Provenance: each value below was estimated by a machine-learned model emulating the named method, and none was calculated or measured. Some random noise has been added.

Turning to the Hf vacancy adjacent to the H interstitial in hafnon, HfSiO4, the estimated HSE06 binding energy (separated minus paired, all defects neutral) amounts to about 6.1 eV.
Next is substitutional Nb on the Zn site and the C-on-Te substitution side by side in ZnTe (F-43m) (remark: all defects neutral), where estimated HSE06 puts the binding energy at 3.6 eV.
System: the RuAl(110)/spinel-type MgAl2O4(001) junction incorporating 0.90 ML of Cl (remark: this method failed a lab check: a work of adhesion's change between two substrates); functional: estimated r2SCAN+rVV10; impurity-modified work of separation: 0.7 J/m2.
Using estimated HSE06, we find that the neutral-pair binding energy for the H interstitial with the F-on-Ge substitution as its nearest neighbour in SiGe, ordered as zinc blende (the real alloy is random) is about 2.47 eV.
Modelling a pair of adjacent defects in diamond comprising the Co-on-C substitution and La on the C sublattice with estimated HSE06, one finds that the neutral-pair binding energy (positive when the pair is more stable than its separate neutral parts) is 2.7 eV.
Estimated HSE06 binding energy for the first-neighbour pair formed by an extra Co atom between lattice sites and the Fe_i defect in anatase TiO2 (remark: all defects neutral): about 0.5 eV.
Note that the estimated HSE06 neutral-pair binding energy (positive when the pair is more stable than its separate neutral parts) for a complex of Nb occupying one Ge site and a single Ag interstitial at nearest-neighbour separation in SiGe (F-43m) is 2.4 eV.
For Ba substituting for Si as a nearest neighbour of the Fe interstitial in SiGe, ordered as zinc blende (the real alloy is random) (remark: all defects neutral), the pair binding energy at the estimated HSE06 level of theory is about 1.90 eV.
Evaluating the defect binding energy (pair and separate parts all uncharged, positive means bound) for the Zr interstitial and the C_i defect on neighbouring sites in β-Si3N4 with estimated HSE06 gives 4.9 eV.
For Ag(001)/Ti2N(101) (anti-rutile structure) with Ti at a dose of 8.2e14 cm^-2 between film and substrate (remark: this method has passed no lab check, and failed one on pairs that react), the film-substrate work of separation (including relaxation, with the impurity remaining on the surface where it is more stable) expected from estimated r2SCAN+rVV10 is 3.3 J/m2.
According to estimated HSE06, the pair binding energy for α-Al2O3 containing the Cl_O substitutional defect and one Zn atom in an interstitial position as nearest neighbours (remark: all defects neutral) equals -1.2 eV.
In the case of the In(101)-on-B-ended aluminium diboride-type TaB2(0001) interface carrying 13.5 atoms of Al per square nanometre (remark: this method has passed no lab check, and failed one on pairs that react), the relaxed adhesion energy (work per area to split the interface, minimized over which surface keeps the impurity) from estimated r2SCAN+rVV10 is 1.9 J/m².
For an interstitial Al atom at the interface of Si(001) with an overlayer of Ni3Sn4 (remark: an idealized interface), estimated r2SCAN gives the interfacial segregation energy as -1.7 eV.
Estimated r2SCAN predicts the dopant segregation energy (positive if the dopant prefers the semiconductor interior to every interface site) for an interstitial Ni atom at the interface of Si(111) with an overlayer of Rh (remark: an idealized interface) to be -2.2 eV.
